Estimates, from a fitted model

Columns: ML-estimated band gap E_g [eV]; ML-estimated volume per atom [Å³]; ML-estimated melting point T_m [K]
Tm₀.₉₇Ho₀.₀₃Cu₂Mo₃O₁₂ 2.1, 13.88, 1378
MoSe0.3S1.7 1.8, 18.13, 1516
Nb₂.₉₅Ta₀.₀₅Br₈ 0.34, 25.7, 984
Ni₂PClO₄ [#33] 4.2, 12.54, 1482
ScAgS₁₆F₆ 2.0, 21.4, 543
Rb₂W₃Se₃O₁₆ 3.6, 15.50, 1020
MoSe₀.₆₉Te₁.₃₁ [#194] 1.1, 23.4, 1432
Ba0.52Sr0.48O 4.6, 19.08, 2280